# Estimates from a network trained on simulations for materials that may not exist (not first-principles results)

Q: What does ML-r2SCAN meta-GGA give for neutral V_{Ta} in Na3TaO4 (C2/c) (Ta-rich)?
A: The formation enthalpy is 15.2 eV.

Q: What does ML-r2SCAN+rVV10 give for neutral V_{S} in KLaS2 (R-3m) (S-rich)?
A: The formation enthalpy is 5.3 eV.

Q: What does ML-DFT-LDA give for neutral V_{In} in ScPd4In3 (I4/mmm) (In-rich)?
A: The formation enthalpy is 1.5 eV.

Task: estimate the ML-r2SCAN meta-GGA result for a neutral O vacancy in LaAlO3 (Pnma) (O-rich).
Answer: formation enthalpy 6.8 eV

Task: estimate the ML-r2SCAN+rVV10 result for neutral V_{N} in Ba7P3N (Cmcm) (N-rich).
Answer: formation enthalpy 2.0 eV

Q: What does ML-r2SCAN meta-GGA give for a neutral Y vacancy in Y2Pt17 (R-3m) (Y-rich)?
A: The formation enthalpy is 5.7 eV.

Task: estimate the ML-r2SCAN+rVV10 result for neutral V_{Y} in Y2SnTe7 (I4/mmm) (Y-rich).
Answer: formation enthalpy 5.3 eV

Task: estimate the ML-HSE06 hybrid DFT result for a neutral O vacancy in SnZrO4 (I4/m) (O-rich).
Answer: formation enthalpy 4.0 eV

Task: estimate the ML-r2SCAN meta-GGA result for neutral V_{O} in CaH24C22O13 (P-3c1) (O-rich).
Answer: formation enthalpy 3.5 eV

Task: estimate the ML-r2SCAN meta-GGA result for neutral V_{S} in Ag2HgSnS4 (I-42m) (S-rich).
Answer: formation enthalpy 1.4 eV

Q: What does ML-r2SCAN meta-GGA give for neutral V_{Si} in La2NiRh3Si4 (P-4m2) (Si-rich)?
A: The formation enthalpy is 2.0 eV.

Task: estimate the ML-r2SCAN meta-GGA result for neutral V_{N} in BaWN2 (Pnma) (N-rich).
Answer: formation enthalpy 2.7 eV